Machine-learning estimates, not calculations

monoclinic HfO2, Ba on Hf's site next to C on Hf's site by estimated HSE06 (remark: shallow levels aren't counted) -> transition level below conduction band (-4/-6) 0.14 eV